{"compound": "AlSiO₃", "space_group": "No. 162", "system": "N dopant on an O site, in the growth regime where the defect forms most readily", "method": "ML-r²SCAN with HSE06 band edges", "remark": "further charges may be stable", "formation energy with Fermi level in mid gap [eV]": 1.60}
{"compound": "Si₃N₄", "space_group": "No. 159", "system": "P dopant on a Si site, in the growth regime where the defect forms most readily", "method": "ML-r²SCAN with HSE06 band edges", "remark": "further charges may be stable", "formation energy with Fermi level in mid gap [eV]": 1.39}
{"compound": "Ag6GeO4(SO4)", "space_group": "I41/amd", "system": "Sb on Ge's site", "method": "an ML model of the study of a defect (r²SCAN, against HSE06's band edges)", "remark": "further charges may be stable", "defect's formation energy in mid-gap, under the growth that favours it [eV]": 1.60}
{"compound": "OsMo₃Se₈", "space_group": "No. 187", "system": "Mo monovacancy, in the growth regime where the defect forms most readily", "method": "ML-r²SCAN+rVV10 with HSE06 band edges", "remark": "further charges may be stable", "formation energy with Fermi level in mid gap [eV]": 3.31}
{"compound": "MgAl2O4", "space_group": "Fd-3m", "system": "Nb on O's site, in the growth that favours it most", "method": "ML-r²SCAN with HSE06 band edges", "remark": "further charges may be stable", "formation energy with Fermi level in mid gap [eV]": 4.76}
{"compound": "La2Cu2O2TeS", "space_group": "P4mm", "system": "F on O's site, in the growth that favours it most", "method": "ML-r²SCAN with HSE06 band edges", "remark": "further charges may be stable", "formation energy with Fermi level in mid gap [eV]": 1.03}
{"compound": "Sr₄SiSn₃N₈", "space_group": "No. 4", "system": "N interstitial, in the growth regime where the defect forms most readily", "method": "ML-r²SCAN with HSE06 band edges", "remark": "further charges may be stable", "formation energy with Fermi level in mid gap [eV]": 2.70}
{"compound": "CsGeAsCl6", "space_group": "P312", "system": "Rb on Ge's site", "method": "an ML model of the study of a defect (r²SCAN+rVV10, against HSE06's band edges, with one trapped carrier's self-interaction removed)", "remark": "further charges may be stable", "defect's formation energy in mid-gap, under the growth that favours it [eV]": 0.43}